Neural-network predictions for real and hypothetical materials

NaBiCu2F8 (I422) by ML-r2SCAN+U -> effective mass of electrons 19.1 m0